Output of a DFT surrogate for real and hypothetical materials

Q: What does ML-r²SCAN+rVV10 with HSE06 band edges give for 1L ZrNCl contacted by IrO$_2$(110) (remark: this method failed a lab check)?
A: The electron injection barrier is 1.24 eV.

Q: What does ML-r²SCAN+rVV10 with HSE06 band edges give for 1L SnO contacted by HfTe$_2$ (remark: this method failed a lab check)?
A: The electron injection barrier is 2.63 eV.

Task: estimate the ML-r²SCAN+rVV10 with HSE06 band edges result for 1L MoSi$_2$N$_4$ contacted by PdBi$_2$ (remark: this method failed a lab check).
Answer: electron injection barrier 0.16 eV

Q: What does ML-r²SCAN+rVV10 with HSE06 band edges give for 1L PtTe$_2$ contacted by TaSe$_2$ (remark: this method failed a lab check)?
A: The electron injection barrier is 0.98 eV.